Sc5Pb3S (P63/mcm) by ML-r2SCAN meta-GGA => reflectivity for light of wavelength 550 nm 48.3 %